Estimates, from a fitted model

# ML-estimated band gap [electron volts]
Zn1.002Te0.9312Se0.0388Sb0.028 = 2.1
ErGa3S6 = 2.8
Fe1.5105Cu1.3395O4 = 1.3
NdSc0.24Cr0.76O3 = 3.0
CsTiPO5 = 3.3
K2SrNb0.2Ta1.8O7 = 3.7
BaZr0.4In0.6O2.9 = 4.2
Bi2Ca3O6 = 3.2
ReNbO4 = 1.0
MgK2H4O4 = 6.1
cubic CaRbCl3 = 8.0
CdDyCsO3 = 3.7
SnIn4Se7 = 1.8
K3SmAs2S7.9O0.1 = 2.2
Cl6NaRb2Ti = 2.2
K0.97Na0.03V4Ag11O16 = 2.1
RuAg3PrO5 = 1.1
P4/mnc MnTl4Br6 = 3.0
Be2Ca2O2TeSe = 3.2
GdV0.99P0.01O4 = 3.8
CuInSe0.18S1.82 = 1.4
PBrO = 4.0
Si0.84Ga0.16O2 = 7.5
CoNdS3 = 0.70
SnBi3LiS6 = 1.0
Cu2Ge0.6Si0.4S3 = 1.9
HoClS = 3.7
Rb0.7Cs0.3Ag3S2 = 1.2
I4/mmm NiGd2O4 = 3.3
Tl3SiSe3 = 1.7
AlLiF4 = 12.3
Ba1.5V0.5ErRuO6 = 1.0